Surrogate-model predictions

When γ-Sr2GeSe4(010) grown on rhombohedral Ga7Te10(01-12) is calculated with ML-estimated r²SCAN+rVV10, the ideal work of separation is 0.6 J/m².
When Mg(0001) on TiSi2(111) (C49 structure) is calculated with ML-estimated r²SCAN+rVV10 (remark: this method has passed no lab check, and failed one on pairs that react), the ideal work of separation is 1.6 J/m².